Surrogate-model predictions for materials that may not exist (not simulated directly):

When AlRbKF5 (I4/m) is calculated with ML-DFT-r2SCAN, the hole eff. mass is 14.0 m_e.
We ran ML-r²SCAN+rVV10 on Al8CaSr7Ba4As16 (R3m) and found that its hole eff. mass is 0.67 m_e.
When PdBaGeO5 (C2/c) is calculated with ML-DFT-r2SCAN, the hole eff. mass is 1.92 m_e.
When Al3LiCs2Br12 (R-3m) is calculated with ML-DFT-r2SCAN, the hole eff. mass is 5.1 m_e.